{"formula": "SrHfO₃(001) (orthorhombic perovskite type)–CuPd(110) interface", "xc": "ML-r2SCAN+rVV10", "remark": "this method failed a lab check", "work of adhesion (limited to the metal's work of cohesion) [J m⁻²]": 1.4}
{"formula": "Y2Fe9Ge", "sg": "P4/mmm", "xc": "ML-r²SCAN", "solar absorptance of an opaque sample [%]": 39}
{"formula": "Au(111) on top of YCu₅(112̄1)", "xc": "ML-r2SCAN+rVV10", "ΔΦ (Au relative to YCu₅) [eV]": 1.4}
{"formula": "Ca1 Hf2 Zr5", "sg": "No. 139", "xc": "ML-r²SCAN", "imaginary dielectric function ε2 (interband only) at 3 eV": 12}